Properties predicted by machine learning for known or invented materials (not simulated directly):

Compound & Symmetry & System & Functional & Remark & Result \\
\hline
Pd14U7Th2K15S32 & C2/m & (010) face & ML-r2SCAN+rVV10 & - & surface formation energy 0.62 J/m^2 \\
glassy As42Sb22Se36 (at.%) & - & - & ML-r2SCAN+D3 & a learned potential made the glass & per-atom formation energy 0.00 eV atom⁻¹ \\
NiLa2Sr2Te2O12 & R-3 & (0001) face, from the bulk band edges & ML-hybrid DFT (HSE06) & - & valence band maximum below the vacuum level 5.77 eV \\
Ca3AlF9 & Pnma & Si on Al's site & ML-hybrid DFT (HSE06) & further charges may be stable & (+/0) donor level above the valence band 7.38 eV \\
Ga3Sc–SiO2 interface & - & - & ML-DFT (r2SCAN) & a learned potential made the glass; this method failed a lab check & WF_eff 3.95 eV \\
La3VO8H3 & P21/m & - & ML-r2SCAN+U and HSE06 & - & total (electronic + ionic) dielectric constant 16.9 \\
silicon(IV) oxide & C2221 & substitutional Al impurity at the Si site (Al_Si) & ML-DD-RSH-CAM & further charges may be stable & (0/−) acceptor level above the valence band 3.98 eV \\
2L-Ac2S5 & - & - & ML-r2SCAN+rVV10 & this method failed a lab check & separation work 0.343 J/m^2 \\
Cr2GeO6 & P42/mnm & - & ML-hybrid DFT (HSE06) & - & predicted electronic band gap 0.56 eV \\
Ca0.5Pb0.5Zr0.5Sn0.5O3/Bi0.5Y0.5ScO3 heterojunction grown on Ca0.5Pb0.5Zr0.5Sn0.5O3(001) & - & - & an ML model of a dielectric-dependent hybrid + spin-orbit coupling & this method failed a lab check & Ec(Y0.5Bi0.5ScO3) - Ec(Ca0.5Pb0.5Zr0.5Sn0.5O3) -0.25 eV \\
Li3Sb & Pmmn & (001) surface & ML-DFT (r2SCAN) & - & H adsorption energy (r2SCAN) 0.70 eV \\
columbium & - & Ta as a dilute alloying solute & ML-DFT (r2SCAN) & - & enthalpy of dissolution of the solute from its elemental form -0.01 eV \\
BeTiO3 & Pca21 & - & ML-DFT (r2SCAN) & without LO-TO splitting & highest phonon wavenumber at q = 0 (without LO–TO splitting) 898 1/cm \\
RuNiF5 & C2/c & - & ML-r2SCAN+U+rVV10 & - & electron effective mass 12.8 m0 \\
ZrTe6Cl6 & Pbcm & - & ML-r2SCAN and r2SCAN+rVV10 & - & high-frequency dielectric constant ε∞ 6.27 \\
glassy MgO–WO3 (83 mol% MgO, 17 mol% WO3) & - & - & ML-r2SCAN+rVV10 & a learned potential made the glass & density 4.32 g/cc \\
CrV3Ca3BaO12F2 & P-1 & - & ML-hybrid DFT (HSE06) & - & predicted electronic band gap 3.85 eV \\
amorphous Si80Ni14Y6 oxide & - & - & ML-r2SCAN+rVV10 & a learned potential made the glass & E 68 GPa \\
Cr3P4 & Immm & (114) face & ML-DFT (r2SCAN) & - & electron work function 4.89 eV \\
ZnIr6Rh & I4/mmm & - & ML-DFT (r2SCAN) & - & plasma energy ħω_p 5.13 eV \\
PdK3O2 & Pnnm & - & ML-r2SCAN+rVV10 & - & electron effective mass 20.9 m0 \\
SnPd2Ba & P63/mmc & - & ML-DFT (r2SCAN) & - & formation energy per atom -0.71 eV atom⁻¹ \\
amorphous Si56B19Co18Y7 oxynitride with 36% N & - & - & ML-r2SCAN+rVV10 & a learned potential made the glass & energy of formation ΔEf -2.09 eV atom⁻¹ \\
Al2NbSr2N5 & P-421m & pair of N_Nb and Nb_N antisite defects, charge: 0 & ML-DFT (r2SCAN) & - & swap energy ΔE_swap for two nearby atoms 8.79 eV \\